Machine-learning estimates, not calculations

1. orthorhombic CrB (111) grown on CsCl-type HoHg (100): ML-predicted r2SCAN+rVV10 work per unit area to separate the interface into two free surfaces 3.38 J m-2
2. Immm RbO(011) on R-3m Ba3P2O8(0001): ML-predicted r2SCAN+rVV10 work per unit area to separate the interface into two free surfaces 0.34 J m-2
3. Pnma Ru2Si(001) on I4/mmm La2O2Te(102): ML-predicted r2SCAN+rVV10 (remark: this method failed a lab check: work of separation) work per unit area to separate the interface into two free surfaces 1.2 J m-2
4. L12 ThRh3 (100) grown on hexagonal NbAu2 (10-10): ML-predicted r2SCAN+rVV10 work per unit area to separate the interface into two free surfaces 5.55 J m-2
5. orthorhombic SrNbO3 (010) grown on cubic AgCl (100): ML-predicted r2SCAN+rVV10 (remark: this method failed a lab check: work of separation) work per unit area to separate the interface into two free surfaces 1.2 J m-2
6. Fm-3m Ni(111) on Pnnm RuAs2(101): ML-predicted r2SCAN+rVV10 (remark: this method failed a lab check: work of separation) work per unit area to separate the interface into two free surfaces 3.08 J m-2
7. fcc Au (110) grown on orthorhombic LaScO3 (001): ML-predicted r2SCAN+rVV10 (remark: this method failed a lab check: work of separation) work per unit area to separate the interface into two free surfaces 1.15 J m-2
8. orthorhombic LaScO3 (100) grown on orthorhombic BaZnF4 (010): ML-predicted r2SCAN+rVV10 work per unit area to separate the interface into two free surfaces 1.08 J m-2
9. cubic InP (111)A grown on antifluorite Li2O (111): ML-predicted r2SCAN+rVV10 work per unit area to separate the interface into two free surfaces 0.4 J m-2
10. monoclinic BiVO4 (11-1) grown on cubic BAs (110): ML-predicted r2SCAN+rVV10 work per unit area to separate the interface into two free surfaces 1.22 J m-2
11. tetragonal Ta2B (001) grown on CsCl-type YbPd (110): ML-predicted r2SCAN+rVV10 work per unit area to separate the interface into two free surfaces 2.95 J m-2
12. cubic Cs2SnCl6 (100) grown on rhombohedral SbI3 (10-11): ML-predicted r2SCAN+rVV10 work per unit area to separate the interface into two free surfaces 0.19 J m-2
13. cubic ScAl3 (111) grown on tetragonal MoO2 (101): ML-predicted r2SCAN+rVV10 work per unit area to separate the interface into two free surfaces 2.66 J m-2
14. tetragonal CoSn2 (101) grown on trigonal Li2ZrF6 (20-21): ML-predicted r2SCAN+rVV10 (remark: this method failed a lab check: work of separation) work per unit area to separate the interface into two free surfaces 0.18 J m-2
15. fcc Pd (111) grown on γ′-Cu3Al (001): ML-predicted r2SCAN+rVV10 work per unit area to separate the interface into two free surfaces 3.87 J m-2
16. rhombohedral BaTiO3 (11-20) grown on orthorhombic BiInO3 (100): ML-predicted r2SCAN+rVV10 work per unit area to separate the interface into two free surfaces 2.34 J m-2
17. Pm-3m MgAg(110) on P42/m PdS(101): ML-predicted r2SCAN+rVV10 (remark: this method failed a lab check: work of separation) work per unit area to separate the interface into two free surfaces 1.99 J m-2
18. orthorhombic Ru4Si3 (010) grown on MAX-phase Ti2AlN (0001): ML-predicted r2SCAN+rVV10 work per unit area to separate the interface into two free surfaces 5.34 J m-2
19. Fm-3m Cu(110) on Fm-3m Ni(111): ML-predicted r2SCAN+rVV10 work per unit area to separate the interface into two free surfaces 3.38 J m-2
20. tetragonal InGaAs2 (001) [zincblende (100)] grown on hexagonal YCuO2 (11-22): ML-predicted r2SCAN+rVV10 work per unit area to separate the interface into two free surfaces 1.06 J m-2
21. La (001) in contact with brookite-structured TiO2 (110): ML-predicted r2SCAN+rVV10 (remark: this method failed a lab check: a work of adhesion's change between two substrates) reversible work per unit area to separate the interface into two free surfaces 2.22 J m-2
22. P63/mmc Ho(10-11) on Pmmn Cu3Sn(021): ML-predicted r2SCAN+rVV10 work per unit area to separate the interface into two free surfaces 2.73 J m-2
23. cubic GaAs (110) grown on antifluorite K2Te (111): ML-predicted r2SCAN+rVV10 work per unit area to separate the interface into two free surfaces 0.22 J m-2
24. Pm-3n Mo3Si(100) on R-3c AlF3(10-14): ML-predicted r2SCAN+rVV10 (remark: this method failed a lab check: work of separation) work per unit area to separate the interface into two free surfaces 0.69 J m-2